Throughout this document, values are a machine-learned model's estimates of what the named functional would produce, not calculations or measurements. Some random noise has been added.

The table lists the estimated r2SCAN minimum segregation energy (interface minus semiconductor interior, at the most favourable site) for Zr$_{0.9}$Al$_{0.1}$O$_{1.95}$ on Si(001) with Te at a site normally held by Si at the interface (remark: an idealized interface; a learned potential made the glass) as -0.8 eV.
The estimated r2SCAN+rVV10 value of the work of adhesion (energy per area to part the interface into relaxed surfaces, leaving the impurity where the energy is lower) for the Mg(0001)/W-terminated WC(0001) (tungsten carbide type) interface with a sheet density of 1.1e15 H atoms per cm² (remark: this method has passed no lab check, and failed one on pairs that react) is 1.7 J m-2.
For Be on the Si sublattice at the interface that Si(111) forms with Rh$_2$Sn (remark: an idealized interface), we find the estimated r2SCAN interfacial segregation energy to be -1.8 eV.
If you need the binding energy (positive if they attract) (between neutral defects) for interstitial platinum adjacent to interstitial sodium (Ptᵢ–Naᵢ) in molybdenite (molybdenum disulfide) (P6₃/mmc), estimated HSE06 gives 0.9 eV.
The estimated HSE06 data give the binding energy (positive if they attract) (between neutral defects) for a F–Bi defect pair (F_O–Bi_O) in cubic Y₂O₃ (Ia3̄, #206) as about 3.1 eV.
Density functional theory with estimated r2SCAN puts the work of separation for Ag(111) on ZrN(001) (rock salt type) with F impurities at 7.6e14 cm⁻² trapped beneath the film (remark: not checked against measurements) at 0.3 J m-2.
Within the estimated r2SCAN+rVV10 approximation, the film-substrate work of separation (including relaxation, with the impurity remaining on the surface where it is more stable) for a layer of In(101) on a substrate of Mo-terminated SrMoO$_3$(001) (cubic perovskite type) with Cr at an areal density of 11.5 nm^-2 sandwiched between them (remark: this method has passed no lab check, and failed one on pairs that react) takes the value 2.8 J m-2.
Entry for S occupying one Si site placed at the Sc$_{0.6}$La$_{0.4}$O$_{1.5}$-on-Si(001) interface (remark: an idealized interface; a learned potential made the glass): estimated r2SCAN interface segregation energy (referenced to the dopant inside the semiconductor, negative if the best interface site attracts it) = -1.3 eV.
Question: For the Ni(111)/WO$_3$(010) (monoclinic tungsten trioxide type) interface with Cl at 0.38 monolayer coverage (remark: this method failed a lab check: a work of adhesion's change between two substrates), what is the relaxed work of separation (impurity left on the energetically preferred surface) in estimated r2SCAN+rVV10? Answer: 0.40 J m-2.
Estimated HSE06 | the Zr-Ni pair (Zr_Ti–Ni_Ti) in antiferrodistortive TiSrO₃ | pair binding energy (energy cost of separating the pair) for neutral pair from neutral constituents | 0.2 eV
For a defect pair of substitutional nitrogen on the carbon site and substitutional silver on the silicon site in 3C-SiC, the binding energy of the complex for neutral pair from neutral constituents (isolated defects minus complex) at the estimated HSE06 level of theory is 2.5 eV.
Result for a film of Cr(110) on Ta$_2$C(0001) (anti-CdI2 type) with 4.4 atoms/nm² of N at the interface (remark: this method has passed no lab check, and failed one on pairs that react), estimated r2SCAN+rVV10 level, work of separation (relaxed, with the impurity staying on whichever surface gives the lower energy): 4.88 J m-2.
In this work, the separation energy per unit area (after relaxation, impurity kept on the side that minimizes the energy) for the interface between Hf(0001) and CoSi(001) (FeSi type) containing N at 3.1 atoms per nm² (remark: this method has passed no lab check, and failed one on pairs that react) at the estimated r2SCAN+rVV10 level is 4.2 J m-2.
The Eb (positive if bound) for neutral defects for the complex formed by a gold interstitial and a substitutional vanadium atom in diamond-cubic germanium, according to estimated HSE06, is 2.70 eV.
Note on PbF$_2$(111) (fluorite type) coated with Pt(111), with a sheet density of 5.0e14 S atoms per cm² at the boundary (remark: this method failed a lab check: a work of adhesion's change between two substrates): impurity-modified work of separation with estimated r2SCAN+rVV10 is about 0.28 J m-2.
Using estimated HSE06, we find that the binding energy (isolated defects minus complex) for neutral pair from neutral constituents for Cu on Ge's site next to In on Ge's site in diamond-cubic Ge (Fd-3m) is about 0.5 eV.
The entry for the B_Si substitutional defect at an interface site in the La$_4$Rh$_3$/Si(111) stack (remark: an idealized interface) records the estimated r2SCAN solute segregation energy (energy with the dopant at its preferred interface site less that with it in the semiconductor) as -0.7 eV.
Estimated r2SCAN puts the dopant segregation energy (positive if the dopant prefers the semiconductor interior to every interface site) for the Cu_i defect at the interface of Pt$_3$Si on Ge(111) (remark: an idealized interface) at -2.46 eV.
